Estimates for ideal, clean interfaces

Within estimated r2SCAN+rVV10, PdCoO2(0001) (R-3m)/Co2MnGa(110) (Fm-3m) is found to have a work of separation of 5 J/m².
Within estimated r2SCAN+rVV10, ZnGa2Se4(100) (I-4)/KAlF4(001) (P4/mbm) is found to have a work of separation of 0.1 J/m².
F-43m VFeSb(110) on Fm-3m CsH(100) was studied in estimated r2SCAN+rVV10, where its work of separation equals 1 J/m².
P213 PdGa(100) on R-3m Pt3Te4(0001) was studied in estimated r2SCAN+rVV10, where its work of separation equals 1.1 J/m².
Within estimated r2SCAN+rVV10, TlBiTe2(0001) (R-3m)/Nd2O2Te(103) (I4/mmm) is found to have a work of separation of 0.4 J/m².
Within estimated r2SCAN+rVV10, SrAg5(11-21) (P6/mmm)/Bi2Ir2O7(100) (Fd-3m) is found to have a work of separation of 2 J/m².
Within estimated r2SCAN+rVV10, YbHg(100) (Pm-3m)/Nb3Se4(10-10) (P63/m) is found to have a work of separation of 1.7 J/m².
PtSi(100) (Pnma)/Ni3Si(100) (Pm-3m) was studied in estimated r2SCAN+rVV10, where its work of separation equals 4.3 J/m².
Within estimated r2SCAN+rVV10, Zn2SnO4(001) (Imma) [spinel (100)]/RbN3(001) (I4/mcm) is found to have a work of separation of 0.8 J/m².
Within estimated r2SCAN+rVV10, Ru(10-10) (P63/mmc)/Na(110) (Im-3m) is found to have a work of separation of 1.8 J/m².
Within estimated r2SCAN+rVV10, W(110) (Pm-3n)/AgCoO2(10-10) (P63/mmc) (remark: this method failed a lab check: work of separation) is found to have a work of separation of 3 J/m².
Within estimated r2SCAN+rVV10, SrZrO3(100) (Pm-3m)/KYS2(0001) (R-3m) is found to have a work of separation of 0.6 J/m².
I4/mmm Sr2ZnN2(001) on Fdd2 PtF4(010) was studied in estimated r2SCAN+rVV10, where its work of separation equals 3.7 J/m².
Within estimated r2SCAN+rVV10, LuRh2(100) (Fd-3m)/ZnSnF6(01-12) (R-3) (remark: this method failed a lab check: work of separation) is found to have a work of separation of 3.4 J/m².
Within estimated r2SCAN+rVV10, Co2MnSi(111) (Fm-3m)/VIr3(111) (Pm-3m) is found to have a work of separation of 4.5 J/m².
Within estimated r2SCAN+rVV10, Ta6S(001) (C2/c)/TiSi2(010) (Cmcm) is found to have a work of separation of 4.1 J/m².